{"formula": "monoclinic AuBa4N", "sg": "C2/c", "xc": "ML-r2SCAN+rVV10", "cohesive energy including spin-orbit coupling [eV/atom]": 3.41}
{"formula": "tetragonal Rh5HfP", "sg": "P4/mmm", "xc": "ML-DFT (r2SCAN)", "cohesive energy including spin-orbit coupling [eV/atom]": 5.89}
{"formula": "Zn7Ga7Ru4Pt4", "sg": "P-3m1", "xc": "ML-DFT (r2SCAN)", "cohesive energy including spin-orbit coupling [eV/atom]": 3.76}
{"formula": "rhombohedral Sn5Ni5LaPu4", "sg": "R3m", "xc": "ML-DFT (r2SCAN)", "cohesive energy including spin-orbit coupling [eV/atom]": 4.23}
{"formula": "Sc2Ni4Zn5", "sg": "Fmmm", "xc": "ML-DFT (r2SCAN)", "cohesive energy including spin-orbit coupling [eV/atom]": 3.36}
{"formula": "orthorhombic Ga8Pt2Co3", "sg": "Cmmm", "xc": "ML-DFT (r2SCAN)", "cohesive energy including spin-orbit coupling [eV/atom]": 3.89}
{"formula": "rhombohedral Pb2Hf5B8", "sg": "R-3m", "xc": "ML-DFT (r2SCAN)", "cohesive energy including spin-orbit coupling [eV/atom]": 6.42}
{"formula": "Rh2Ir2Pt", "sg": "P-3m1", "xc": "ML-DFT (r2SCAN)", "cohesive energy including spin-orbit coupling [eV/atom]": 5.74}
{"formula": "tetragonal InIr2Sr2As", "sg": "P4mm", "xc": "ML-DFT (r2SCAN)", "cohesive energy including spin-orbit coupling [eV/atom]": 4.20}
{"formula": "cubic Cl2IrF8", "sg": "F-43m", "xc": "ML-r2SCAN+rVV10", "cohesive energy including spin-orbit coupling [eV/atom]": 2.74}
{"formula": "monoclinic ReNiZn2O6", "sg": "P2_1/c", "xc": "ML-DFT (r2SCAN)", "cohesive energy including spin-orbit coupling [eV/atom]": 4.73}
{"formula": "GaPd2Te", "sg": "P4/mmm", "xc": "ML-DFT (r2SCAN)", "cohesive energy including spin-orbit coupling [eV/atom]": 3.61}
{"formula": "hexagonal Pt3NiIn2Si4", "sg": "P6_3/m", "xc": "ML-DFT (r2SCAN)", "cohesive energy including spin-orbit coupling [eV/atom]": 4.84}
{"formula": "monoclinic Au2SiO3", "sg": "Cc", "xc": "ML-r2SCAN+rVV10", "cohesive energy including spin-orbit coupling [eV/atom]": 4.90}
{"formula": "HfPt9Sn2", "sg": "P4/mmm", "xc": "ML-DFT (r2SCAN)", "cohesive energy including spin-orbit coupling [eV/atom]": 5.48}
{"formula": "AgTa4Si3", "sg": "Pmmm", "xc": "ML-DFT (r2SCAN)", "cohesive energy including spin-orbit coupling [eV/atom]": 6.21}
{"formula": "Ca6LuAl2Sb7", "sg": "Cc", "xc": "ML-r2SCAN+rVV10", "cohesive energy including spin-orbit coupling [eV/atom]": 3.77}
{"formula": "MoSi63", "sg": "I-43m", "xc": "ML-DFT (r2SCAN)", "cohesive energy including spin-orbit coupling [eV/atom]": 4.59}
{"formula": "cubic YNi2Te3", "sg": "Fd-3m", "xc": "ML-r2SCAN+rVV10", "cohesive energy including spin-orbit coupling [eV/atom]": 4.12}
{"formula": "tetragonal Ag12Co5Cr3Al2Ta18", "sg": "I4/mmm", "xc": "ML-DFT (r2SCAN)", "cohesive energy including spin-orbit coupling [eV/atom]": 5.27}
{"formula": "tetragonal ordered Hf0.5Ti1.5Pd", "sg": "P4mm", "xc": "ML-DFT (r2SCAN)", "cohesive energy including spin-orbit coupling [eV/atom]": 5.17}
{"formula": "ZnBr2F8", "sg": "I-4", "xc": "ML-DFT (r2SCAN)", "cohesive energy including spin-orbit coupling [eV/atom]": 2.32}
{"formula": "orthorhombic Sn2Cu4MnCaLiS8", "sg": "Cmcm", "xc": "ML-DFT (r2SCAN)", "cohesive energy including spin-orbit coupling [eV/atom]": 3.83}
{"formula": "tetragonal CdYbK2As2", "sg": "P-4m2", "xc": "ML-r2SCAN+rVV10", "cohesive energy including spin-orbit coupling [eV/atom]": 2.78}